Surrogate-model predictions

{"formula": "MgI2 (01-11) [P-3m1] on top of LiCl (100) [Fm-3m]", "xc": "surrogate r2SCAN+rVV10", "separation work [J/m2]": 0.2}
{"formula": "TiH2 (112) [I4/mmm] on top of TiW (110) [Fd-3m] [bcc (110)]", "xc": "surrogate r2SCAN+rVV10", "separation work [J/m2]": 3.1}
{"formula": "Li (100) [Im-3m] on top of Zn3Mo2O9 (10-2) [P21/m]", "xc": "surrogate r2SCAN+rVV10", "remark": "this method failed a lab check: work of separation", "separation work [J/m2]": 1.7}
{"formula": "Nb2C (100) [Pnma] on top of MgGeAs2 (001) [I-42d]", "xc": "surrogate r2SCAN+rVV10", "remark": "this method failed a lab check: work of separation", "separation work [J/m2]": 2.5}
{"formula": "ZnS (100) [F-43m] on top of CaGeN2 (100) [I-42d]", "xc": "surrogate r2SCAN+rVV10", "separation work [J/m2]": 1.9}
{"formula": "Cr3C2 (001) [Pnma] on top of W2C (010) [Pbcn]", "xc": "surrogate r2SCAN+rVV10", "separation work [J/m2]": 5.4}
{"formula": "P63/mmc AgCoO2(0001) on Pbcn MgNb2O6(100)", "xc": "surrogate r2SCAN+rVV10", "separation work [J/m2]": 1.6}
{"formula": "Pt6Si5 (001) [P21/m] on top of VTc (111) [Pm-3m]", "xc": "surrogate r2SCAN+rVV10", "separation work [J/m2]": 5}
{"formula": "CuInSe2 (110) [I-42d] on top of Cu3NbSe4 (110) [P-43m]", "xc": "surrogate r2SCAN+rVV10", "separation work [J/m2]": 0.7}
{"formula": "Pnnm CrB4(101) on I4/mmm Gd2BiO2(001)", "xc": "surrogate r2SCAN+rVV10", "separation work [J/m2]": 2.9}
{"formula": "BaZnOS (010) [Cmcm] on top of SrMg2Sb2 (0001) [P-3m1]", "xc": "surrogate r2SCAN+rVV10", "separation work [J/m2]": 0.5}
{"formula": "NbB2 (10-11) [P6/mmm] on top of Hf2Si (101) [I4/mcm]", "xc": "surrogate r2SCAN+rVV10", "separation work [J/m2]": 3.1}